Properties predicted by machine learning:

When interstitial O in SrGeSO6 (space group No. 149) is calculated with ML-r2SCAN with HSE06 band edges (remark: further charges may be stable), the trap level Et − Ev (1+/0) is 1.6 eV.

When interstitial H in SrMoO4 (space group P21/c) is calculated with ML-DD-RSH-CAM (remark: further charges may be stable), the trap level Et − Ev (1+/0) is 5.4 eV.

We ran ML-DD-RSH-CAM on interstitial H in Ag3NbS4 (space group No. 215) (remark: further charges may be stable) and found that its trap level Et − Ev (1+/0) is 1.7 eV.

We ran ML-r2SCAN with HSE06 band edges on interstitial O in Ac4Ti3O12 (space group No. 173) (remark: further charges may be stable) and found that its trap level Et − Ev (1+/0) is 1.0 eV.

We ran ML-HSE06 on Ni at the O position in CuNbO3 (space group No. 12) (remark: further charges may be stable) and found that its trap level Et − Ev (1+/0) is 1.2 eV.

We ran ML-DD-RSH-CAM on W at the Sb position in Mg3Sb2 (trimagnesium diantimonide) (space group No. 164) (remark: further charges may be stable) and found that its trap level Et − Ev (1+/0) is 0.1 eV.

When Mn at the vanadium position in Ca2VN3 (space group No. 15) is calculated with ML-r2SCAN with HSE06 band edges (remark: further charges may be stable), the trap level Et − Ev (1+/0) is 1.1 eV.

When C vacancy in Ba3Co(CN)3 (space group P63/m) is calculated with ML-HSE06 (remark: further charges may be stable), the trap level Et − Ev (1+/0) is 0.3 eV.

When Zr at the Sc position in BiScO4 (space group No. 65) is calculated with ML-DD-RSH-CAM (remark: further charges may be stable), the trap level Et − Ev (1+/0) is 2.7 eV.

When interstitial As in SrMg2As2 (space group No. 164) is calculated with ML-HSE06 (remark: further charges may be stable), the trap level Et − Ev (1+/0) is 1.0 eV.

When Ni at the K position in K10Mg2Zn3Ge10O30 (space group No. 20) is calculated with ML-r2SCAN with HSE06 band edges (remark: further charges may be stable), the trap level Et − Ev (1+/0) is 3.0 eV.

When Cl at the O position in Sr3(PO4)2 (strontium orthophosphate) (space group No. 166) is calculated with ML-r2SCAN with HSE06 band edges (remark: further charges may be stable), the trap level Et − Ev (1+/0) is 4.9 eV.

We ran ML-r2SCAN with HSE06 band edges on In on Cd's site in Cd3ZnS4 (space group P-43m) (remark: further charges may be stable) and found that its trap level Et − Ev (1+/0) is 2.3 eV.

When F on O's site in CdTa2O6 (space group C2/m) is calculated with ML-HSE06 (remark: further charges may be stable), the trap level Et − Ev (1+/0) is 4.4 eV.

When a Te antisite on the S site in Sr2TeS (space group No. 166) is calculated with ML-r2SCAN+rVV10 with HSE06 band edges (remark: further charges may be stable), the trap level Et − Ev (1+/0) is 0.0 eV.

When a Be monovacancy in BeO (beryllia) (space group No. 216) is calculated with ML-r2SCAN+rVV10 with HSE06 band edges (remark: further charges may be stable), the trap level Et − Ev (1+/0) is 1.1 eV.